Output of a DFT surrogate for possibly hypothetical materials (not calculations):

When Sr8As5H3Se6 (Pmn21, No. 31) is calculated with ML-r2SCAN+rVV10 and r2SCAN, the total infrared intensity is 7118 km/mol.